Estimates, from a fitted model

For each compound: ML-estimated band gap [electron volts]; ML-estimated formation energy [eV/atom]; ML-estimated elastic modulus [GPa]; ML-estimated shear modulus [GPa]
Ag2GeS1.74Se1.26 = 1.61 -0.28 38.8 14.0
CoSi2.9Ge0.1P3 = 1.41 -0.39 214 88
KTi2O5 (potassium titanium oxide) = 3.24 -3.1 145 54
TlSb0.3P0.7O3 = 3.68 -1.9 42.9 17.2
SP1.99Si0.01 = 2.12 -0.21 22.4 9.1
nickel chlorate = 4.60 -0.31 43.2 17.3
CaLa2SmTlSe6 = 1.90 -2.0 63 25.1
BaGdCu0.9Ag0.1S3 (space group Pnma, orthorhombic) = 2.32 -1.9 78 31.8